formula	space group	method	remark	result
GaPt$_{3}$	No. 12	ML-revTPSS	-	predicted band gap 0.00 eV
amorphous SiO$_{2}$/HfO$_{2}$ with a mixed-oxide dipole layer (75% Gd, 25% Mo)	-	ML-DFT-r2SCAN	a learned potential made the glass; this method failed a lab check; the HfO2 is largely crystalline	threshold voltage shift ΔV$_{th}$ -0.335 V